Estimates, from a fitted model

Columns: ML-estimated bulk modulus [GPa]; ML-estimated atomic volume [Å³]; ML-estimated Debye temperature [K]
La₇Mo₄PO₂₄, 106, 14.06, 365
EuC(OH)₆, 36.8, 9.70, 349
RuAu₉, 163, 16.63, 158
MgAu₂C₄N₄ (P6₄22), 18.4, 17.87, 193
Zr2AlN, 157, 16.01, 537
Cs5Co2S5 (I4mm), 19.2, 33.4, 150
CrPdB (Fm3̄m), 209, 10.94, 453
Ni₀.₅₄Re₀.₄₆, 284, 12.64, 429
LaSn₂Rh₂, 104, 21.1, 239
Ba2Nd0.15Mn0.85MoO6, 129, 13.90, 394
Ba₂Bi₂S₃O₂ (C2/m), 43.4, 24.6, 206
Te₄Co₂O, 76, 20.7, 247
Ti0.97Co2.03, 189, 12.44, 425
Sn₃S₄, 28.6, 23.9, 220
LiSc0.995Cr0.005GeO4, 122, 11.12, 588
Pr10Cd3Rh, 41.5, 30.6, 170
Ti₂InP, 125, 17.07, 393
Fe₃Cr₂Al₂O₁₀, 195, 9.85, 668
PrRu₂Ga₂, 120, 18.10, 256
Cu0.06Zn0.94, 84, 14.81, 330
BMoRu, 319, 11.46, 497
CeRhGa₅, 100, 18.46, 320
V₄Cr, 168, 13.35, 397
Cu₂CoGeTe₀.₂₅S₃.₇₅, 75, 18.77, 318
SrMnS₃, 53, 21.5, 302
PrH₂ClO₂, 60, 12.89, 349
HfSc₂S₅, 72, 20.8, 341
Nb₀.₄₄Mo₀.₅₆, 223, 16.52, 381
PdGa₂, 112, 16.74, 247
WP1.5Al0.5, 190, 15.05, 468
NH₄As₄O₆Cl, 25.0, 13.14, 270
BaMg(SiO3)2 (R-3c), 80, 13.25, 457